Properties predicted by machine learning for possibly hypothetical materials (not first-principles results):

| compound | theory | remark | electron barrier [eV] |
|---|---|---|---|
| Sc3CoC4 on β-Ga2O3(001) | ML-r2SCAN with HSE06 band edges | this method failed a lab check | -0.1 |
| ScAs on Ge(110) | ML-r2SCAN with HSE06 band edges | this method failed a lab check | 0.5 |
| interface between Ta<sub>2</sub>Se and GaAs(001) | ML-r2SCAN with HSE06 band edges | this method failed a lab check | 0.7 |
| interface between ScRh and GaN(10-10) | ML-r2SCAN with HSE06 band edges | this method failed a lab check | 0.6 |
| interface between ScNi<sub>2</sub> and Si(001) | ML-r2SCAN with HSE06 band edges | this method failed a lab check | 0.3 |
| interface between TaMoN and 4H-SiC(0001) | ML-r2SCAN with HSE06 band edges | this method failed a lab check | 1.2 |
| interface between VRh and BAs(001) | ML-r2SCAN with HSE06 band edges | this method failed a lab check | 1.3 |
| interface between Re<sub>2</sub>P and β-Ga<sub>2</sub>O<sub>3</sub>(-201) | ML-r2SCAN with HSE06 band edges | this method failed a lab check | 0.5 |
| MoIr on AlAs(001) | ML-r2SCAN with HSE06 band edges | this method failed a lab check | 0.9 |
| interface between YIn and Si(111) | ML-r2SCAN with HSE06 band edges | this method failed a lab check | 0.3 |
| interface between NiP<sub>3</sub> and 4H-SiC(0001) | ML-r2SCAN with HSE06 band edges | this method failed a lab check | 0.7 |
| Fe on ZnO(10-10) | ML-r2SCAN with HSE06 band edges | this method failed a lab check | 0.0 |
| CuAl2 on Si(110) | ML-r2SCAN with HSE06 band edges | this method failed a lab check | 0.6 |
| PdSn on SiGe(110) | ML-r2SCAN with HSE06 band edges | this method failed a lab check | 0.8 |
| interface between ScAg<sub>4</sub> and AlN(10-10) | ML-r2SCAN with HSE06 band edges | this method failed a lab check | 2.4 |
| VP on Si(111) | ML-r2SCAN with HSE06 band edges | this method failed a lab check | 0.5 |
| interface between ErBi and c-BN(001) | ML-r2SCAN with HSE06 band edges | this method failed a lab check; 4f levels left out | 3.4 |
| interface between NiAl and 6H-SiC(000-1) | ML-r2SCAN with HSE06 band edges | this method failed a lab check | 1.3 |
| NbCrN on 6H-SiC(000-1) | ML-r2SCAN with HSE06 band edges | this method failed a lab check | 1.3 |
| interface between ZrGe and AlP(001) | ML-r2SCAN with HSE06 band edges | this method failed a lab check | 0.5 |
| interface between RuAl and 6H-SiC(0001) | ML-r2SCAN with HSE06 band edges | this method failed a lab check | 1.4 |
| ScGa on Si(001), with segregated Sb | ML-r2SCAN with HSE06 band edges | this method failed a lab check | 0.2 |
| interface between TiCu<sub>2</sub>Al and Ge(111) | ML-r2SCAN with HSE06 band edges | this method failed a lab check | 0.4 |
| NbSi2 on ZnO(10-10) | ML-r2SCAN with HSE06 band edges | this method failed a lab check | -0.1 |
| interface between ScAg and BAs(001) | ML-r2SCAN with HSE06 band edges | this method failed a lab check | 0.9 |
| Mo2B on Cd2SeTe(110) | ML-r2SCAN with HSE06 band edges | this method failed a lab check | -0.3 |
| interface between Ni<sub>4</sub>B<sub>3</sub> and GaN(0001) | ML-r2SCAN with HSE06 band edges | this method failed a lab check | 1.3 |
| interface between ScPd<sub>2</sub>Ga and InAs(001) | ML-r2SCAN with HSE06 band edges | this method failed a lab check | -0.6 |
| Pt3Si on H-terminated diamond(110) | ML-r2SCAN with HSE06 band edges | this method failed a lab check | 4.9 |
| interface between ZrBi and 6H-SiC(0001) | ML-r2SCAN with HSE06 band edges | this method failed a lab check | 0.9 |
| interface between YZn and diamond(111) | ML-r2SCAN with HSE06 band edges | this method failed a lab check | 4.2 |
| IrTe2 on Ge(001) | ML-r2SCAN with HSE06 band edges | this method failed a lab check | 0.6 |